# Approximate values from a learned model for real and hypothetical materials

We ran an ML model of a dielectric-dependent hybrid with spin–orbit coupling on the junction between SrGeO₃ and LaScO₃, coherently strained to (001)-oriented SrTiO₃ (remark: this method failed a lab check) and found that its electron barrier from SrGeO₃ into LaScO₃ is 3.9 eV. We ran ML-DFT (r2SCAN) on a dilute Au solute in Mg [P4132] and found that its impurity solution energy relative to its pure element is -1.1 eV. We ran ML-r2SCAN with HSE06's shift on melt-quenched amorphous Si₀.₈₄Lu₀.₁₆O₁.₉₂ (remark: a learned potential made the glass; this method failed a lab check) and found that its predicted Tauc bandgap E_g is 6.7 eV. When a-Al₀.₄₁Nb₀.₃₄As₀.₂₅ is calculated with ML-DFT (r2SCAN) (remark: a learned potential made the glass), the DC dielectric constant is 17. When Br3 Rb1 Zn1(120) [Pnma, No. 62] is calculated with ML-DFT (r2SCAN), the ionization energy is 6.6 eV. We ran an ML model of the study of adsorption in HSE06 (starting from r2SCAN's structures) on Ca1 Ga1 Ru1(111) [F-43m, No. 216] and found that its adsorption energy E_ads of OH calculated with the HSE06 hybrid functional is -1.3 eV. We ran ML-DFT (r2SCAN) on In2 N1 Ti2 [P-3m1, No. 164] and found that its plasma frequency ω_p is 4.2 eV. We ran ML-r2SCAN+rVV10 on C₆H₁₈N₂O₆S₂Zn [C2/c, No. 15] and found that its m_h* is 12 mₑ.